Estimates, from a fitted model

# ML-estimated band gap energy [eV]; ML-estimated compression modulus [gigapascals]; ML-estimated atomic volume [Å³/atom]; ML-estimated room-temperature thermal conductivity [W m⁻¹ K⁻¹]
Sr2VAs3: 0.55, 48.5, 25.6, 1.77
In0.8Al0.2As: 0.84, 62, 26.6, 6.8
rhombohedral Ga0.95Al0.05Se [#160]: 2.16, 34.2, 24.3, 9.9
SSbRu: 0.95, 129, 18.11, 10.4
SrAgS0.95Mo0.05F: 2.42, 62, 18.76, 1.15
Hg0.32Zn0.68Se: 1.26, 60, 24.2, 1.34
Ba0.3Zn0.7Se: 2.71, 46.3, 25.6, 1.15
Gd2MnGe2Se6O: 1.81, 58, 23.3, 1.08
ScAgGeS4: 2.09, 55, 21.1, 1.01
Na0.5K0.5AsSe2: 1.89, 17.8, 28.1, 0.89
cubic BaNd2Se4 [#220]: 2.18, 57, 28.0, 1.14
Ca3O16Se4V2: 2.95, 52, 13.72, 1.77
Ca2TiO3F2: 3.50, 94, 12.90, 3.05
KSrSbS4: 2.55, 22.3, 27.9, 1.11
FeNd(SeO3)3: 2.66, 54, 14.23, 1.87
CsZn2BCl2S3: 4.99, 19.1, 26.7, 1.08
CsSnCl0.8Br2.2: 2.05, 17.8, 37.5, 0.54
Ba1.98Sr0.02FeAg1.86S2O2: 1.47, 67, 19.02, 1.45
MoS0.08Se1.92: 1.51, 46.6, 20.0, 24.1
ZnBiAsO: 0.66, 58, 20.2, 4.02
Y1.9Ho0.1O3: 5.69, 147, 14.93, 8.1
Ba2AlBiS5: 2.26, 44.2, 26.7, 0.60
Al2SnS: 1.52, 61, 24.2, 6.6
Tm0.05In0.95CrO3: 2.63, 214, 10.54, 4.02
K4Bi9Au3Te0.85S16.15: 1.04, 35.4, 26.1, 0.53
Cs2BaNb2Se11: 1.51, 17.7, 31.4, 0.52
NaMn2B4H17: 4.72, 23.9, 8.88, 1.98
Cs3AsS11Sb2: 2.21, 14.5, 30.1, 0.66
Co4GeAl13O13: 2.08, 158, 11.44, 5.8
Cs18ZrMn3Se2S12: 2.56, 19.2, 37.6, 0.59
Cs2RbBiCl6: 3.34, 15.4, 35.9, 0.381
PrInSe3: 1.20, 62, 25.8, 0.81